Surrogate-model predictions for materials that may not exist

Q: What does ML-r2SCAN meta-GGA give for tetragonal Y3NiGa [P42/mnm]?
A: The resistivity times mean free path along best axis is 26.8 ×10⁻¹⁶ Ω m².

Q: What does ML-r2SCAN meta-GGA give for the (170) surface of FeVO4 [Cmcm]?
A: The estimated gap at face is 2.11 eV.